These calculated values have been blurred a little, so none is exact

With approximate HSE06, we obtain for the phosphorus–germanium complex (P<sub>Si</sub>–Ge<sub>Si</sub>) in 4H-SiC [P6<sub>3</sub>mc, hexagonal] a binding energy (Ge<sub>Si</sub><sup>0</sup> + P<sub>Si</sub><sup>+</sup> ⇌ (Ge<sub>Si</sub>–P<sub>Si</sub>)<sup>+</sup>, positive = bound) of 0.21 eV.
Calculations on the vacancy–arsenic complex (v<sub>Si</sub>–As<sub>Si</sub>) in alpha-quartz SiO<sub>2</sub> [P3<sub>2</sub>21, trigonal] with approximate HSE06 (remark: As_Si–v_Si(-5) can rearrange into a lower defect; the host may rearrange around As_Si–v_Si(-5); As_Si–v_Si(-5) may not be converged; v_Si(-4) may not be converged) yield a binding energy (Fermi energy at the conduction band edge, positive = bound) of -0.96 eV.
Calculations on the germanium–arsenic complex (Ge<sub>Si</sub>–As<sub>Si</sub>) in diamond cubic Si with approximate HSE06 yield a binding energy (As<sub>Si</sub><sup>+</sup> + Ge<sub>Si</sub><sup>0</sup> ⇌ (As<sub>Si</sub>–Ge<sub>Si</sub>)<sup>+</sup>, positive = bound) of 0.52 eV.
With approximate r2SCAN, we obtain for diffusion of the Mg<sub>Ga</sub>-v<sub>Ga</sub> complex in GaP (gallium phosphide) [F-43m, cubic] (zinc-blende, q = -4) (remark: The guest and the vacancy have formal charges of one sign, so they may repel, and be kept together only by the definition; In r2SCAN a form with the empty site further from the guest, or the host further rearranged, lies up to 0.3 eV below the lowest compact form; The r2SCAN search in 216 sites also met a path whose top is at only about 1.8 eV) a migration barrier in all three dimensions of 2.18 eV.
With approximate HSE06, we obtain for the hydrogen–chlorine complex (H<sub>i</sub>–Cl<sub>S</sub>) in 2H-WS<sub>2</sub> [P6<sub>3</sub>/mmc, hexagonal] a binding energy (neutral pair from neutral constituents, positive = bound) of 1.4 eV.
Calculations on the fluorine–carbon complex (F<sub>O</sub>–C<sub>O</sub>) in α-Al<sub>2</sub>O<sub>3</sub> [R-3c, rhombohedral] with approximate HSE06 yield a binding energy (neutral pair from neutral constituents, positive = bound) of 5.51 eV.
With approximate HSE06, we obtain for the zinc–chlorine complex (Zn<sub>Ga</sub>–Cl<sub>O</sub>) in monoclinic Ga<sub>2</sub>O<sub>3</sub> a binding energy (neutral pair from neutral constituents, positive = bound) of 4.34 eV.
With approximate HSE06, we obtain for the hydrogen–nitrogen complex (H<sub>i</sub>–N<sub>O</sub>) in baddeleyite (ZrO<sub>2</sub>) (remark: N_O–H_i(+5) may not be converged) a transition level (5+/2+) below E<sub>c</sub> of 3.98 eV.
With approximate HSE06, we obtain for the gallium–chlorine complex (Ga<sub>Cd</sub>–Cl<sub>Te</sub>) in sphalerite-type CdTe a binding energy (Cl<sub>Te</sub><sup>+</sup> + Ga<sub>Cd</sub><sup>+</sup> ⇌ (Cl<sub>Te</sub>–Ga<sub>Cd</sub>)<sup>2+</sup>, positive = bound) of -0.05 eV.
With approximate r2SCAN, we obtain for diffusion of the O<sub>C</sub>-v<sub>C</sub> complex in TaC (tantalum carbide) [Fm-3m, cubic] (rock-salt) a migration barrier in all three dimensions of 2.84 eV.
Calculations on F on O's site next to Si on Hf's site in HfO2 [Pca21] with approximate HSE06 yield a binding energy (neutral pair from neutral constituents, positive = bound) of 1.81 eV.
With approximate HSE06, we obtain for La on Sr's site next to a vacancy of Ti in tetragonal SrTiO3 [I4/mcm] (remark: sensitive to the host's soft mode; the perfect host can distort, which the reference lacks; the host may rearrange around La_Sr–v_Ti(0); La_Sr–v_Ti can rearrange into a lower defect; the host may rearrange around v_Ti(0); v_Ti can rearrange into a lower defect) a binding energy (neutral pair from neutral constituents, positive = bound) of 1.98 eV.
With approximate HSE06, we obtain for the silicon–magnesium complex (Si<sub>N</sub>–Mg<sub>Si</sub>) in β-Si<sub>3</sub>N<sub>4</sub> a binding energy (Mg<sub>Si</sub><sup>-</sup> + Si<sub>N</sub><sup>+</sup> ⇌ (Mg<sub>Si</sub>–Si<sub>N</sub>)<sup>0</sup>, positive = bound) of 2.61 eV.
Calculations on the vacancy–oxygen complex (v<sub>Si</sub>–O<sub>N</sub>) in sinoite (Si<sub>2</sub>N<sub>2</sub>O) with approximate HSE06 (remark: O_N–v_Si can rearrange into a lower defect) yield a donor level (+/0) above E<sub>v</sub> of 1.69 eV.
Calculations on Ar<sub>i</sub> migration in La<sub>2</sub>O<sub>3</sub> (lanthanum oxide) [P-3m1, trigonal] (hexagonal, q = 0) with approximate r2SCAN yield a migration barrier in the (0 0 1) plane of 0.6 eV.
With approximate HSE06, we obtain for the vacancy–carbon complex (v<sub>N</sub>–C<sub>Ga</sub>) in hexagonal GaN (remark: C_Ga–v_N can rearrange into a lower defect) a binding energy (Fermi energy at mid-gap, positive = bound) of 1.21 eV.
With approximate r2SCAN, we obtain for diffusion of the Cl<sub>O</sub>-v<sub>O</sub> complex in LiTaO<sub>3</sub> (lithium tantalum oxide) [R3c, rhombohedral] (rhombohedral, q = +3) (remark: The guest and the vacancy have formal charges of one sign, so they may repel, and be kept together only by the definition) a migration barrier in the (0 0 1) plane of 1.75 eV.
With approximate r2SCAN, we obtain for diffusion of the Ge<sub>Zr</sub>-v<sub>Zr</sub> complex in ZrN (zirconium nitride) [Fm-3m, cubic] (rock-salt) a migration barrier in all three dimensions of 2.92 eV.
With approximate r2SCAN, we obtain for C migration by the interstitial mechanism in HfSiO4 [I41/amd] (zircon-type, charge -2) a barrier to migration in the [1 0 0] direction of 1.17 eV.
With approximate r2SCAN, we obtain for Fe<sub>i</sub> migration in WSe<sub>2</sub> (tungsten selenide) [P6<sub>3</sub>/mmc, hexagonal] (bulk 2H, q = +1, unpaired electrons: 3) a migration barrier in the (0 0 1) plane of 0.15 eV.
With approximate HSE06, we obtain for the vacancy–magnesium complex (v<sub>C</sub>–Mg<sub>C</sub>) in C [Fd-3m, cubic] (remark: Mg_C–v_C(-3) may not be converged) a binding energy (Mg<sub>C</sub><sup>2-</sup> + v<sub>C</sub><sup>-</sup> ⇌ (Mg<sub>C</sub>–v<sub>C</sub>)<sup>3-</sup>, positive = bound) of 6.48 eV.
With approximate HSE06, we obtain for He<sub>i</sub> migration in Ge [Fd-3m, cubic] (diamond-cubic, q = 0) a migration barrier in all three dimensions of 0.62 eV.
With approximate HSE06, we obtain for a vacancy of Cu next to a vacancy of Cu in Cu2O [Pn-3m] (remark: the host may rearrange around v_Cu–v_Cu(-1); the host may rearrange around v_Cu(0)) a binding energy (v<sub>Cu</sub><sup>-</sup> + v<sub>Cu</sub><sup>0</sup> ⇌ (v<sub>Cu</sub>–v<sub>Cu</sub>)<sup>-</sup>, positive = bound) of -0.09 eV.
With approximate HSE06, we obtain for the vacancy–fluorine complex (v<sub>O</sub>–F<sub>O</sub>) in anatase TiO<sub>2</sub> [I4<sub>1</sub>/amd, tetragonal] a binding energy (Fermi energy at mid-gap, positive = bound) of -0.04 eV.